Machine-learning estimates, not calculations

When ZrGe (110) [Pnma]/CuInS₂ (110) [I4̄2d] is calculated with ML-r2SCAN+rVV10 (remark: this method failed a lab check: work of separation), the work of separation is 1.55 J/m2.

When CoGe₂ (201) [Cmce]/YGe (001) [Cmcm] is calculated with ML-r2SCAN+rVV10, the work of separation is 2.17 J/m2.